Approximate values: calculated results with some random noise added.

If approximate DFT-r2SCAN is used for the crystalline W3YN4–a-ZrO2 interface, with 4.5 interfacial O atoms per nm² (remark: a learned potential made the glass), the resulting unrelaxed work of separation is 4.34 J/m².
System: SbI3 on In2Se3-tet (remark: this method failed a lab check: barrier for holes); functional: approximate r2SCAN+rVV10 with HSE06 band edges; hole barrier from the lower sheet into the upper: about 0.8 eV.
Evaluating the transition level above valence band (-2/-3) for a nearest-neighbor Sr_Hf–Ti_Hf pair in monoclinic HfO4Zr (Pc, ordered alloy phase) with approximate PBE0 gives about 4.4 eV.
The approximate DFT-r2SCAN number for the upper bound on the migration barrier (in all three dimensions) of S interstitial migration in θ-Al2O3 (net charge 0) is 2.92 eV.
With the approximate r2SCAN+rVV10 functional, the work of separation for a film of Fm-3m TiN (100) on Pnma GeSe (100) (remark: this method failed a lab check: work of separation) works out to about 1.12 J/m².
According to approximate DFT-HSE06, the migration barrier (within the (1 0 0) plane) for Cu interstitial migration in monoclinic O2Zr (singly positive) equals about 1.59 eV.
Note that the approximate dielectric-dependent hybrid+SOC hole barrier from the first layer into the second for the PbTiO3/Ba0.5Sr0.5GeO3 interface, strained to PbTiO3 (001) is about 0.88 eV.
The predicted hole barrier from the lower sheet into the upper for a ZrSeS/PdSe2 heterobilayer (remark: this method failed a lab check: barrier for holes), using approximate r2SCAN+rVV10 with HSE06 band edges, is 0.04 eV.
For the unrelaxed work of separation of the monolayer WSSe (S side down)/Nb (100) interface (remark: the sheet didn't stay whole), approximate r2SCAN+rVV10 yields 3.68 J/m².
When vacancy-assisted diffusion of substitutional Mn on Co sites in hcp Co is treated with approximate DFT-r2SCAN, the migration barrier (in all three dimensions) is about 0.24 eV.
